Machine-learning estimates, not calculations

1. Mo5Si3 (101)/SrO (100) interface: ML-predicted r²SCAN+rVV10 (remark: this method failed a lab check: work of separation) work of separation 1.31 J/m²
2. R-3m MgAl2Se4(0001) on Pmn21 Cu2MgSiSe4(010): ML-predicted r²SCAN+rVV10 work of separation 0.25 J/m²